formula; symmetry; functional; refraction index
rhombohedral SnRh2ZnO6; R3; ML-DFT-HSE06; 2.51
rhombohedral Ga18CdP18S; R3; ML-r2SCAN and r2SCAN+rVV10; 3.03
trigonal CrLiKP4O14; P31c; ML-DFT-HSE06; 1.84
monoclinic CuBaZnO3; C2/m; ML-r2SCAN and HSE06; 2.08
rhombohedral Ta2Li16ON8; R-3; ML-DFT-HSE06; 2.04
monoclinic RbNa2Be6B5O15; C2; ML-r2SCAN, of the electrons alone, at long wavelengths; 1.551
Mo31SbO48; R3; ML-DFT-HSE06; 2.55
monoclinic Cr2NbMg3Li2O12; C2/m; ML-DFT-HSE06; 2.10
triclinic HgScC2O6; P-1; ML-DFT-r2SCAN; 1.92
NiAl4O7; C2/c; ML-DFT-r2SCAN; 1.73
orthorhombic Ca2AsN3; Cmc2_1; ML-DFT-r2SCAN; 2.18
monoclinic Zr12CoCa7O32; Cm; ML-DFT-HSE06; 1.89
tetragonal AlGaAgP5; I-4; ML-r2SCAN, of the electrons alone, at long wavelengths; 3.22
orthorhombic SnBrCl; Pnma; ML-r2SCAN and r2SCAN+rVV10; 2.28
cubic Al7B7H10BrClO25; F23; ML-DFT-HSE06; 1.597
triclinic CuO3NiH4I; P-1; ML-r2SCAN and r2SCAN+rVV10; 2.01